KNb0.75Ta0.25O3/KTaO3 (substrate: BaSnO3(001)) | an ML model of a dielectric-dependent hybrid with spin–orbit coupling (remark: this method failed a lab check) | valence band step from KTaO3 to KTa0.25Nb0.75O3: 0.17 eV
RhAu3 intermetallic (I4/mmm) | ML-r²SCAN (remark: without LO-TO splitting) | maximum zone-center phonon frequency (no LO-TO splitting): 180 cm^-1
Pt2GaSi (P-6m2), (10-10) surface | ML-r²SCAN | E_surf: 1.25 J/m²
amorphous Si67Y33 oxynitride with 23% N | ML-r²SCAN (remark: a learned potential made the glass) | ΔEf: -2.73 eV/atom